| crystal | symmetry | theory | remark | result |
|---|---|---|---|---|
| orthorhombic Co$_6$Ga$_5$Al(131) slab | Cmmm | ML-r2SCAN | - | adsorption energy of Cl by r2SCAN -1.30 eV |
| amorphous Si$_{22.7}$Lu$_{11}$Y$_{1.8}$O$_{64.5}$ | - | ML-HSE06 | a learned potential made the glass | estimated gap with tail states 5.67 eV |
| amorphous GeSi (atomic ratio Ge:Si = 63:37) | - | ML-r2SCAN | a learned potential made the glass | static dielectric constant 18.1 |
| orthorhombic Rb$_3$SbTe$_4$ | Pnma | an ML model of an optimally tuned hybrid with spin-orbit coupling | - | estimated band gap 2.01 eV |